Approximate values from a learned model for materials that may not exist.

Q: What does ML-HSE06 give for Br$_{4}$HgLi$_{2}$ (Fd$\bar{3}$m, cubic)?
A: The predicted E$_{g}$ is 2.7 eV.

Q: What does ML-HSE06+SOC give for the interface of GaAs$_{1-x}$Sb$_{x}$ (x = 0.125) with In$_{0.3125}$Al$_{0.375}$Ga$_{0.3125}$As$_{0.6875}$Sb$_{0.3125}$ (substrate: GaAs(110)) (remark: this method failed a lab check)?
A: The conduction band offset of In$_{0.3125}$Al$_{0.375}$Ga$_{0.3125}$As$_{0.6875}$Sb$_{0.3125}$ with respect to GaAs$_{0.875}$Sb$_{0.125}$ is 0.0 eV.

Task: estimate the ML-r2SCAN+rVV10 result for I41/amd Sn(100) on P21/c Ba3As14(010) (remark: this method failed a lab check).
Answer: work of separation 0.4 J m⁻²

Task: estimate the ML-r2SCAN on a learned potential's paths result for migration of the P vacancy in AsPV$_{3}$ (Cmcm, orthorhombic) (path: the easiest).
Answer: migration energy barrier 1.8 eV

Task: estimate the ML-r2SCAN result for Fe6Ga2Sn (P-42m).
Answer: bulk elastic modulus 132 GPa

Task: estimate the ML-DD-r2SCANH with spin-orbit coupling result for AsB$_{3}$O$_{6}$ (Pna2$_{1}$, orthorhombic).
Answer: predicted E$_{g}$ 8.2 eV

Task: estimate the ML-PBEsol result for a (310) slab of GaNaS$_{4}$Y$_{4}$ (I4/m, tetragonal).
Answer: work function 3.2 eV

Task: estimate the ML-HSE06 result for AuInMgS$_{2}$ (P4/nmm, tetragonal).
Answer: predicted E$_{g}$ 0.0 eV

Q: What does an ML model of a dielectric-dependent hybrid+SOC give for the interface of Ba$_{0.5}$Pb$_{0.5}$Zr$_{0.5}$Ge$_{0.5}$O$_{3}$ with La$_{0.5}$Y$_{0.5}$Al$_{0.25}$Sc$_{0.75}$O$_{3}$ (substrate: Ba$_{0.5}$Pb$_{0.5}$TiO$_{3}$(001)) (remark: this method failed a lab check)?
A: The valence band offset of Ba$_{0.5}$Pb$_{0.5}$Zr$_{0.5}$Ge$_{0.5}$O$_{3}$ with respect to La$_{0.5}$Y$_{0.5}$Al$_{0.25}$Sc$_{0.75}$O$_{3}$ is 0.4 eV.

Task: estimate the ML-r2SCAN result for AlNaSe$_{4}$Si (I$\bar{4}$, tetragonal).
Answer: modulus of elasticity in shear 10 GPa

Q: What does ML-r2SCAN+rVV10 give for K3Tl3BaI8 (R-3m)?
A: The predicted E$_{g}$ is 3.6 eV.

Q: What does ML-r2SCAN give for BaO$_{6}$Os$_{2}$ (P$\bar{3}$1m, trigonal)?
A: The valence-band hole effective mass is 2.2 m0.